# Learned estimates of DFT results for real and hypothetical materials

Compound & Space group & System & Theory & Remark & Result \\
\hline
Sr8CaMn7O16 & P2/c & - & ML-r2SCAN+U & - & highest longitudinal phonon frequency at gamma 549 cm-1 \\
Li3Zn2Cd4In3Se12 & C2 & at 300 K & ML-r2SCAN+rVV10 & - & isochoric heat capacity 1.50 MJ/(m³ K) \\
MnZnAg2WF12 & Pnma & - & ML-r2SCAN+U & - & magnetisation 0.046 T \\
RhSn$_{2}$Co$_{2}$In & P6$_{3}$/mcm, No. 193 & - & ML-r2SCAN & - & magnon bandwidth 359 meV \\
FrMgCO$_{3}$F & P$\bar{6}$2m, No. 189 & - & ML-r2SCAN & - & largest harvesting figure 0.10 GPa \\
Sn$_{3}$PtV$_{12}$ & Pmmm, No. 47 & - & ML-r2SCAN & - & plasmonic quality −ε1/ε2 at 633 nm 0.06 \\
film of NiAl(110) on TaB(111) (CrB structure) & - & - & ML-r2SCAN+rVV10 & - & spacing 1.72 Å \\
NbBi$_{3}$Y$_{12}$O$_{28}$ & C2/m, No. 12 & evaluated at temperature T = 300 K & ML-r2SCAN & - & median free path (heat carriers) 45 nm \\
GdNi2Ga & Pnma & - & ML-r2SCAN & - & plasmonic quality −ε1/ε2 at 633 nm 0.17 \\
AlZn4Cd4GaSb & Imm2 & - & ML-r2SCAN & - & least unscreened plasma energy over polarisations 4.80 eV \\
K$_{6}$CdCa$_{2}$ & P2$_{1}$/c, No. 14 & - & ML-r2SCAN+U+rVV10 shifted to the HSE06 gap & - & direct absorption at 589 nm 36.1 per μm \\
W$_{3}$FeTl$_{6}$F$_{21}$ & Pmmn, No. 59 & - & ML-r2SCAN+U & - & electron density of states mass 8.1 m_e \\
Rh$_{2}$Co$_{3}$Ca$_{2}$B$_{4}$ & Fmmm, No. 69 & - & ML-r2SCAN & - & reflectance (633 nm) 53.9 % \\
Au$_{2}$MgO$_{4}$ & I4$_{1}$/a, No. 88 & (110) face, from the bulk band edges & ML-r2SCAN & - & electron affinity 4.94 eV \\
Sc3PtGa3Ge2 & P-62m & - & ML-r2SCAN & - & transverse sound speed 2.47 km/s \\
MnPr$_{2}$BaS$_{5}$ & I4/mcm, No. 140 & - & ML-r2SCAN and PBEsol+U & - & birefringence 0.035 \\
WVLiO$_{6}$ & P$\bar{1}$, No. 2 & - & ML-r2SCAN+rVV10 shifted to the HSE06 gap & - & direct absorption at 589 nm 0.0 per μm \\
Ru$_{2}$TmRa$_{3}$O$_{9}$ & P6$_{3}$/mmc, No. 194 & - & ML-r2SCAN & 4f levels left out & estimated least direct gap 0.51 eV \\
Tl$_{4}$O$_{4}$C & Pc, No. 7 & - & ML-r2SCAN shifted to the HSE06 gap & - & birefringence at long wavelengths 0.127 \\
In$_{7}$TlCe$_{8}$H$_{8}$Cl$_{48}$ & P$\bar{1}$, No. 2 & - & ML-r2SCAN+U+rVV10 & - & distance to the next valence band of its spin 0.018 eV \\
LiNaKPS$_{4}$ & I$\bar{4}$, No. 82 & evaluated at temperature T = 300 K & ML-r2SCAN & - & frequency below which heat is carried (90%) 163 cm-1 \\
interface of InP with InAlAs (In content 6.25%), pseudomorphic on GaSb(001) & - & - & ML-HSE06 + spin-orbit coupling & - & estimated first layer's gap 0.90 eV \\
KNiIO6 & P312 & - & ML-r2SCAN & - & widest phonon gap 103 cm-1 \\
In$_{3}$AgP$_{2}$Te$_{2}$ & P$\bar{4}$m2, No. 115 & - & ML-r2SCAN+rVV10 and r2SCAN & - & electron polaron mass 0.055 m_e \\